At the ML-DFT (r2SCAN) level, glassy Si0.595Al0.405O0.975N0.548 (remark: a learned potential made the glass) shows an energy of formation of -2.24 eV atom⁻¹. According to ML-DFT (r2SCAN), glassy Si0.92Al0.08O1.45N0.34 (remark: a learned potential made the glass) has an energy of formation of -2.49 eV atom⁻¹. According to ML-DFT (r2SCAN), amorphous Si54Sr41Al5 oxide (remark: a learned potential made the glass) has an energy of formation of -3.13 eV atom⁻¹. According to ML-DFT (r2SCAN), amorphous Al60Sc26Si14 oxide (remark: a learned potential made the glass) has an energy of formation of -3.24 eV atom⁻¹. According to ML-DFT (r2SCAN), glassy 67.5SiO2–19.9Sc2O3–12.6Al2O3 (mol%) (remark: a learned potential made the glass) has an energy of formation of -3.16 eV atom⁻¹. According to ML-DFT (r2SCAN), amorphous Si41La27Al19Mg13 oxide (remark: a learned potential made the glass) has an energy of formation of -3.22 eV atom⁻¹. At the ML-r2SCAN+D3 level, amorphous Ge17Se51Te32 (remark: a learned potential made the glass) shows an energy of formation of -0.04 eV atom⁻¹. At the ML-r2SCAN+D3 level, glassy Si15Ge2S83 (remark: a learned potential made the glass) shows an energy of formation of -0.26 eV atom⁻¹. According to ML-r2SCAN+D3, glassy Sb10Ga7Se73Te10 (remark: a learned potential made the glass) has an energy of formation of -0.07 eV atom⁻¹. According to ML-r2SCAN+D3, glassy Sb10As5S85 (remark: a learned potential made the glass) has an energy of formation of 0.02 eV atom⁻¹. At the ML-r2SCAN+D3 level, glassy In19Si25Ge8Se48 (remark: a learned potential made the glass) shows an energy of formation of -0.26 eV atom⁻¹. According to ML-DFT (r2SCAN), glassy Si0.81Ta0.14Y0.05O1.513N0.355 (remark: a learned potential made the glass) has an energy of formation of -2.52 eV atom⁻¹. According to ML-DFT (r2SCAN), glassy Si0.68Ti0.32ON0.667 (remark: a learned potential made the glass) has an energy of formation of -2.13 eV atom⁻¹. According to ML-r2SCAN+D3, glassy Ge23Te10Si67 (remark: a learned potential made the glass) has an energy of formation of -0.22 eV atom⁻¹. At the ML-DFT (r2SCAN) level, glassy Y0.56Si0.44O1.188N0.355 (remark: a learned potential made the glass) shows an energy of formation of -2.97 eV atom⁻¹. According to ML-r2SCAN+D3, glassy As25Ge25Se34Te16 (remark: a learned potential made the glass) has an energy of formation of -0.02 eV atom⁻¹. At the ML-DFT (r2SCAN) level, glassy 77.5SiO2–17.8MgO–4.7Ta2O5 (mol%) (remark: a learned potential made the glass) shows an energy of formation of -2.91 eV atom⁻¹. At the ML-r2SCAN+D3 level, amorphous Al26Ga10Te38S26 (remark: a learned potential made the glass) shows an energy of formation of -0.58 eV atom⁻¹. At the ML-r2SCAN+D3 level, glassy As43Ga7S50 (remark: a learned potential made the glass) shows an energy of formation of -0.13 eV atom⁻¹. At the ML-DFT (r2SCAN) level, amorphous Ge69Al31 oxide (remark: a learned potential made the glass) shows an energy of formation of -2.39 eV atom⁻¹. At the ML-r2SCAN+D3 level, glassy Ge34Al17Te49 (remark: a learned potential made the glass) shows an energy of formation of -0.11 eV atom⁻¹. According to ML-DFT (r2SCAN), glassy Si0.95Y0.05O1.05N0.617 (remark: a learned potential made the glass) has an energy of formation of -2.15 eV atom⁻¹. According to ML-DFT (r2SCAN), amorphous Si98Y2 oxynitride with 18% N (remark: a learned potential made the glass) has an energy of formation of -2.52 eV atom⁻¹. According to ML-r2SCAN+D3, glassy Ge38Ta7S34Te21 (remark: a learned potential made the glass) has an energy of formation of -0.19 eV atom⁻¹. At the ML-DFT (r2SCAN) level, glassy 65.8SiO2–28.9Al2O3–5.4La2O3 (mol%) (remark: a learned potential made the glass) shows an energy of formation of -3.07 eV atom⁻¹. According to ML-r2SCAN+D3, glassy As42Sb20Se38 (remark: a learned potential made the glass) has an energy of formation of -0.01 eV atom⁻¹. At the ML-r2SCAN+D3 level, amorphous Ga23Al27Se50 (remark: a learned potential made the glass) shows an energy of formation of -0.78 eV atom⁻¹. At the ML-DFT (r2SCAN) level, glassy 33.3Al2O3–37.3SiO2–14.7MgO–14.7TiO2 (mol%) (remark: a learned potential made the glass) shows an energy of formation of -3.05 eV atom⁻¹. At the ML-r2SCAN+D3 level, amorphous As34Ga18Ge7S41 (remark: a learned potential made the glass) shows an energy of formation of -0.28 eV atom⁻¹. At the ML-r2SCAN+D3 level, glassy Sb22Te78 (remark: a learned potential made the glass) shows an energy of formation of 0.05 eV atom⁻¹. At the ML-DFT (r2SCAN) level, glassy 76SiO2–21SrO–3TiO2 (mol%) (remark: a learned potential made the glass) shows an energy of formation of -3.02 eV atom⁻¹. At the ML-r2SCAN+D3 level, glassy As44Si35Se21 (remark: a learned potential made the glass) shows an energy of formation of -0.12 eV atom⁻¹.